Properties predicted by machine learning for real and hypothetical materials (not calculations).

[ML-r2SCAN, quasi-harmonic to first order] monoclinic K₅P₄BrO₁₆ (space group P2₁/m): mean linear thermal expansion at 300 K by r2SCAN = 25 10⁻⁶/K
[ML-r2SCAN, quasi-harmonic to first order] monoclinic Zn₂Pt₈Ta (space group C2/m): mean linear thermal expansion at 300 K by r2SCAN = 10 10⁻⁶/K
[ML-r2SCAN, quasi-harmonic to first order] monoclinic Ga₃Al₂ScLa₄N₁₀ (space group Pm): mean linear thermal expansion at 300 K by r2SCAN = 7 10⁻⁶/K
[ML-r2SCAN, quasi-harmonic to first order] monoclinic RuY₅ (space group C2/m): mean linear thermal expansion at 300 K by r2SCAN = 9 10⁻⁶/K
[ML-r2SCAN, quasi-harmonic to first order] hexagonal ScTe (scandium monotelluride) (space group P6₃/mmc): mean linear thermal expansion at 300 K by r2SCAN = 13 10⁻⁶/K
[ML-r²SCAN] hexagonal CoPo₃O₆ (space group P6₃22): mean linear thermal expansion at 300 K = 12 ppm/K
[ML-r2SCAN, quasi-harmonic to first order] tetragonal CoNi₃Fe₄Si₁₆ (space group P4/mmm): mean linear thermal expansion at 300 K by r2SCAN = 8 10⁻⁶/K
[ML-r2SCAN, quasi-harmonic to first order] CaNi4O8 (space group R-3m): mean linear thermal expansion at 300 K by r2SCAN = 6 10⁻⁶/K
[ML-r2SCAN, quasi-harmonic to first order] cubic Al₁₆Zn₇PbO₃₂ (space group P4̄3m): mean linear thermal expansion at 300 K by r2SCAN = 6 10⁻⁶/K
[ML-r2SCAN, quasi-harmonic to first order] AuMo3Te3 (space group P63/m): mean linear thermal expansion at 300 K by r2SCAN = 15 10⁻⁶/K
[ML-r2SCAN, quasi-harmonic to first order] hexagonal Ge₇Nb₃N₁₂ (space group P6₃/mcm): mean linear thermal expansion at 300 K by r2SCAN = 5 10⁻⁶/K
[ML-r2SCAN, quasi-harmonic to first order] orthorhombic Mg₁₅CaO₁₆ (space group Cmmm): mean linear thermal expansion at 300 K by r2SCAN = 11 10⁻⁶/K
[ML-r2SCAN, quasi-harmonic to first order] Ca7Y6In2Si14Ni8Rh7 (space group Pm): mean linear thermal expansion at 300 K by r2SCAN = 11 10⁻⁶/K
[ML-r2SCAN, quasi-harmonic to first order] ScCoPt (space group Imma): mean linear thermal expansion at 300 K by r2SCAN = 11 10⁻⁶/K
[ML-r2SCAN, quasi-harmonic to first order] orthorhombic Ti₂Cs₁₆O₅ (space group Cccm): mean linear thermal expansion at 300 K by r2SCAN = 27 10⁻⁶/K
[ML-r2SCAN, quasi-harmonic to first order] orthorhombic Mg₂LaCa₂ (space group Cmcm): mean linear thermal expansion at 300 K by r2SCAN = 18 10⁻⁶/K